ML estimates for real and hypothetical materials (not calculations):

* Mn$_{2}$SrOTe$_{2}$ (Pmmn): ML-hybrid DFT (HSE06) estimated least direct gap 2.46 eV
* Sr2InV2O7(PO4) (P21/c): ML-hybrid DFT (HSE06) estimated least direct gap 4.78 eV
* Cu$_{3}$Mg$_{2}$Li$_{33}$Cl$_{40}$ (Fm$\bar{3}$m): ML-hybrid DFT (HSE06) estimated least direct gap 4.81 eV
* TaSrCs$_{2}$O$_{4}$F (Cmcm): ML-hybrid DFT (HSE06) estimated least direct gap 5.74 eV
* NaInGeTeSe6 (C2): ML-r2SCAN+rVV10 estimated least direct gap 1.58 eV
* Mo$_{3}$AlO$_{6}$ (P$\bar{1}$): ML-DFT (r2SCAN) estimated least direct gap 0.48 eV
* scandium tellurate (P$\bar{3}$1m): ML-DFT (r2SCAN) estimated least direct gap 3.68 eV
* Y$_{2}$YbO$_{4}$Br (P4/mmm): ML-DFT (r2SCAN) estimated least direct gap 0.85 eV
* Y$_{3}$AsSe$_{6}$ (P$\bar{1}$): ML-r2SCAN+rVV10 estimated least direct gap 1.71 eV
* CoBaSbO$_{5}$ (C2/c): ML-DFT (r2SCAN) estimated least direct gap 1.14 eV
* W$_{2}$GaInNb$_{2}$O$_{12}$ (P4$_{2}$nm): ML-hybrid DFT (HSE06) estimated least direct gap 1.49 eV
* Mn2Fe3F15 (C2/c): ML-DFT (r2SCAN) estimated least direct gap 1.24 eV
* BiCa$_{2}$K$_{2}$Sb (P4mm): ML-r2SCAN+rVV10 estimated least direct gap 1.76 eV
* Th2CdZnAs2N2 (R-3m): ML-r2SCAN+rVV10 estimated least direct gap 1.08 eV
* Ba3As14 (R-3m): ML-hybrid DFT (HSE06) estimated least direct gap 1.62 eV
* SiOTe (P2$_{1}$/c): ML-hybrid DFT (HSE06) estimated least direct gap 2.71 eV
* C$_{24}$H$_{16}$Br$_{4}$Cu$_{2}$NiN$_{8}$ (P2$_{1}$/c): ML-hybrid DFT (HSE06) estimated least direct gap 2.51 eV
* Ca3ZnSb2O9 (P-3m1): ML-DFT (r2SCAN) estimated least direct gap 2.06 eV
* Rb3AsBr6 (P2_1/c): ML-hybrid DFT (HSE06) estimated least direct gap 3.90 eV
* GaYAg$_{2}$Te$_{4}$ (I$\bar{4}$2m): ML-GW (G₀W₀@HSE06) estimated least direct gap 1.85 eV
* GeSb2S4 (C2/m): ML-r2SCAN+rVV10 estimated least direct gap 0.87 eV
* Ga$_{4}$Na$_{3}$CsTe$_{8}$ (Cc): ML-hybrid DFT (HSE06) estimated least direct gap 2.10 eV
* Bi$_{2}$MgTeSe$_{6}$ (C2/c): ML-r2SCAN+rVV10 estimated least direct gap 0.98 eV
* Al$_{4}$ZnAs$_{4}$O (R3m): ML-DFT (r2SCAN) estimated least direct gap 1.27 eV
* Bi2AlAsP2 (P2): ML-r2SCAN+rVV10 estimated least direct gap 0.77 eV
* Mo$_{3}$H$_{14}$FGe$_{2}$InP$_{2}$O$_{7}$ (P$\bar{1}$): ML-hybrid DFT (HSE06) estimated least direct gap 3.39 eV
* Li$_{10}$Sr$_{6}$Ba$_{4}$O$_{15}$ (R$\bar{3}$m): ML-hybrid DFT (HSE06) estimated least direct gap 4.75 eV
* GeBi$_{6}$Te$_{10}$ (R$\bar{3}$m): ML-hybrid DFT (HSE06) estimated least direct gap 0.83 eV
* NiSrO$_{2}$ (P3m1): ML-r2SCAN+U estimated least direct gap 2.43 eV
* ScSmSe$_{3}$ (Cmcm): ML-r2SCAN+rVV10 (remark: 4f levels left out) estimated least direct gap 0.92 eV
* Ir$_{3}$CoBa$_{6}$O$_{12}$ (P$\bar{6}$): ML-r2SCAN+rVV10 estimated least direct gap 0.57 eV
* Ga6SnSe9S3 (P21/c): ML-r2SCAN+rVV10 estimated least direct gap 1.68 eV